* film of Pb(001) on MoO₂(010): ML-r²SCAN+rVV10 interface spacing 2.40 Å
* TiN(001) on BaO(110) (rock salt structure): ML-r²SCAN+rVV10 interface spacing 2.21 Å
* film of CuPd(110) on SnO(001): ML-r²SCAN+rVV10 interface spacing 2.18 Å
* film of CuZn(110) on Sc₂Si₂O₇(111): ML-r²SCAN+rVV10 interface spacing 2.12 Å
* film of In(101) on SrF₂(111): ML-r²SCAN+rVV10 interface spacing 2.84 Å
* Rh(111) on CoSi(110) (FeSi structure): ML-r²SCAN+rVV10 interface spacing 1.55 Å
* film of CuAu(101) on Si-terminated V₃Si(111): ML-r²SCAN+rVV10 interface spacing 1.55 Å
* film of Cu(001) on NaTaO₃(120): ML-r²SCAN+rVV10 interface spacing 1.59 Å